Surrogate-model predictions

compound, space group, case, method, remark, result
4H-silicon carbide, -, Sn–Ge complex (Sn_C–Ge_Si), surrogate HSE06, shallow levels aren't counted, transition level above valence band (+2/+1) 0.27 eV
o-hafnium oxide, "Pca2_1, orthorhombic", O–Be complex (O_i–Be_i), estimated HSE06, -, binding energy (positive if they attract) (Be_i(+2) + O_i(0) → Be_i–O_i(+2)) 0.18 eV
α-alumina, "R-3c, rhombohedral", Nb–B complex (Nb_Al–B_Al), ML-HSE06, -, binding energy (positive if they attract) (B_Al(0) + Nb_Al(+2) → B_Al–Nb_Al(+2)) 0.63 eV